Rough figures, taken from calculations and perturbed at random

Q: What does approximate HSE06 give for Sn substituting for Hf beside a F_O substitution in monoclinic HfO2?
A: The E_B (neutral) is 0.97 eV.